Output of a DFT surrogate for real and hypothetical materials (not first-principles results):

* glassy La0.77Pb0.23O1.38: ML-r2SCAN+rVV10 (remark: a learned potential made the glass) Young's modulus 60 GPa
* glassy zirconium yttrium oxynitride (Y/(Zr+Y) = 0.44, N/(N+O) = 0.42): ML-r2SCAN+rVV10 (remark: a learned potential made the glass) Young's modulus 127 GPa
* glassy In0.55Ga0.38Ge0.07O1.53: ML-r2SCAN+rVV10 (remark: a learned potential made the glass) Young's modulus 109 GPa
* glassy Te0.69P0.23Se0.08: ML-r2SCAN+rVV10 (remark: a learned potential made the glass) Young's modulus 19 GPa
* amorphous Al42Se25Zr24Mg9 oxynitride with 25% N: ML-r2SCAN+rVV10 (remark: a learned potential made the glass) Young's modulus 125 GPa
* glassy N0.51Hf0.49 (ρ = 2.450 g/cm³): ML-r2SCAN+rVV10 (remark: a learned potential made the glass) Young's modulus 215 GPa
* a-Sr0.83Bi0.17Ox: ML-r2SCAN+rVV10 (remark: a learned potential made the glass) Young's modulus 48 GPa
* melt-quenched amorphous Pt0.7B0.24Sn0.06: ML-r2SCAN meta-GGA (remark: a learned potential made the glass; the modulus is about 15% above a fully relaxed glass's) Young's modulus 105 GPa
* melt-quenched amorphous Fe0.58B0.34Ti0.08: ML-r2SCAN meta-GGA (remark: a learned potential made the glass; the modulus is about 15% above a fully relaxed glass's) Young's modulus 207 GPa
* glassy niobium yttrium oxynitride (Y/(Nb+Y) = 0.05, N/(N+O) = 0.65): ML-r2SCAN+rVV10 (remark: a learned potential made the glass) Young's modulus 133 GPa
* amorphous Sb20Ge12Se68: ML-r2SCAN+rVV10 (remark: a learned potential made the glass) Young's modulus 17 GPa
* amorphous Ta44Ti25La21W10 oxide: ML-r2SCAN+rVV10 (remark: a learned potential made the glass) Young's modulus 85 GPa
* amorphous Ga51Sn45Si4 oxide: ML-r2SCAN+rVV10 (remark: a learned potential made the glass) Young's modulus 126 GPa
* glassy Si0.75W0.18B0.07O2.15: ML-r2SCAN+rVV10 (remark: a learned potential made the glass) Young's modulus 51 GPa
* glassy Ta0.8Al0.17Ti0.03O2.31: ML-r2SCAN+rVV10 (remark: a learned potential made the glass) Young's modulus 93 GPa
* glassy Te0.62Ge0.23As0.15: ML-r2SCAN+rVV10 (remark: a learned potential made the glass) Young's modulus 21 GPa